# Learned estimates of DFT results for materials that may not exist (not simulated directly)

We ran ML-DFT (r2SCAN) on BaLaF5 (space group P4/mmm) and found that its formation energy per atom is -3.92 eV/atom. We ran ML-DFT (r2SCAN) on orthorhombic MgNb6Se6S6 (space group Immm) and found that its formation energy per atom is -1.15 eV/atom.